Formula & Symmetry & Case & Functional & Remark & Result \\
\hline
In0.4375Al0.1875Ga0.375P/AlAs on GaAs(110) & - & - & ML-HSE06+SOC & this method failed a lab check & conduction band step from In₀.₄₃₇₅Al₀.₁₈₇₅Ga₀.₃₇₅P to AlAs -0.18 eV \\
rhombohedral RaTcO₃ & R3̄m, No. 166 & N incorporated on the O sublattice & ML-r2SCAN with HSE06 band edges & further charges may be stable & ε(0/+) − Ev 0.63 eV \\
Fm-3m PbSe(111) on I4/mmm Sr4P2O(001) & - & - & ML-r2SCAN+rVV10 with HSE06 band edges & - & valence band step from Sr₄P₂O to PbSe 0.33 eV \\
BaMnSbF & P4/nmm & (001) surface & ML-r2SCAN+rVV10 & - & γ_surf 0.86 J/m² \\
amorphous Hf65W31In4 oxide & - & - & ML-r2SCAN+rVV10 & a learned potential made the glass & tensile modulus 91 GPa \\
arsenene monolayer in contact with Pt(100) & - & - & ML-r2SCAN+rVV10 with HSE06 band edges & this method failed a lab check & n-SBH 0.92 eV \\
trigonal YInTeO₆ & P3̄1c, No. 163 & Te vacancy & ML-r2SCAN with HSE06 band edges & further charges may be stable & ε(−/0) − Ev 2.48 eV \\
CaCd3Si4P8 & P1 & - & ML-HSEsol & without LO-TO splitting & highest-frequency Γ mode without LO–TO splitting 510 cm^-1 \\
tetragonal HfTiOs₂ & P4/mmm, No. 123 & - & ML-r2SCAN meta-GGA & - & G 135 GPa \\
CH4NaO3P & P21/c & - & ML-HSE06 hybrid DFT & - & predicted band-gap energy 7.21 eV \\
Al2SiO5 & P-1 & (010) surface, from the bulk band edges & ML-r2SCAN meta-GGA & - & ionization potential 7.66 eV \\
(116) tetragonal Ca₂Au₅Sn surface & I4mm, No. 107 & - & ML-RPBE & - & H adsorption energy (RPBE) 0.05 eV \\
InSe(0001) [P6₃/mmc] grown on tetragonal SnO₂(100) & - & - & ML-r2SCAN+rVV10 with HSE06 band edges & - & valence band step from SnO₂ to InSe 3.04 eV \\
R-3m KNdS2(0001) on Ibam Ba2ZnSb2(010) & - & - & ML-r2SCAN+rVV10 with HSE06 band edges & 4f levels left out & valence band step from Ba₂ZnSb₂ to KNdS₂ -1.57 eV \\
(010) orthorhombic MnRuO₄ surface & Cmmm, No. 65 & - & ML-RPBE & - & N adsorption energy (RPBE) 1.95 eV \\
monoclinic Cs₂SrZn₂S₄ & C2/m, No. 12 & Sr vacancy & ML-HSE06 hybrid DFT & further charges may be stable & ε(−/0) − Ev 0.87 eV \\